{"formula": "Hf4C2PS", "sg": "P-6m2, #187", "xc": "ML-hybrid DFT (HSE06)", "estimated E_gap [eV]": 0.0}
{"formula": "Lu2O2(O2)", "sg": "P-3m1, #164", "xc": "ML-hybrid DFT (HSE06)", "estimated E_gap [eV]": 4.9}
{"formula": "BaPtVS3", "sg": "Cmcm, #63", "xc": "ML-hybrid DFT (HSE06)", "estimated E_gap [eV]": 0.0}
{"formula": "Sr2LiB5OF18", "sg": "P2_1/c, #14", "xc": "ML-hybrid DFT (HSE06)", "estimated E_gap [eV]": 10.0}
{"formula": "Ba2MnSe3", "sg": "P21/c", "xc": "ML-hybrid DFT (HSE06)", "estimated E_gap [eV]": 2.8}
{"formula": "BaCa3TiAs4", "sg": "P-43n, #218", "xc": "ML-hybrid DFT (HSE06)", "estimated E_gap [eV]": 1.9}
{"formula": "Na15CaGa4O9F11", "sg": "R3m", "xc": "ML-GW (G0W0 from HSE06)", "estimated E_gap [eV]": 5.8}
{"formula": "NpZn3As3", "sg": "R-3", "xc": "ML-hybrid DFT (HSE06)", "estimated E_gap [eV]": 0.7}
{"formula": "Sc2TiAlO", "sg": "P4/mmm, #123", "xc": "ML-hybrid DFT (HSE06)", "estimated E_gap [eV]": 0.0}
{"formula": "ordered Ga0.2Al0.8N", "sg": "Cc, #9", "xc": "ML-hybrid DFT (HSE06)", "estimated E_gap [eV]": 5.1}
{"formula": "Ag5SbTe2Se4", "sg": "I-4m2", "xc": "ML-hybrid DFT (HSE06)", "estimated E_gap [eV]": 0.0}
{"formula": "CaCd7S8", "sg": "F-43m, #216", "xc": "ML-DD-RSH-CAM with spin-orbit coupling", "estimated E_gap [eV]": 3.1}
{"formula": "PtB6", "sg": "Pnma, #62", "xc": "ML-hybrid DFT (HSE06)", "estimated E_gap [eV]": 0.0}
{"formula": "K3Y2ScSe6", "sg": "C2/m, #12", "xc": "ML-hybrid DFT (HSE06)", "estimated E_gap [eV]": 2.7}
{"formula": "francisite-type ErCu3O2(SeO3)2Cl", "xc": "ML-hybrid DFT (HSE06)", "remark": "4f levels left out", "estimated E_gap [eV]": 3.3}
{"formula": "TlBi3Te2Br6", "sg": "C2, #5", "xc": "ML-HSE06 with spin-orbit coupling", "estimated E_gap [eV]": 1.6}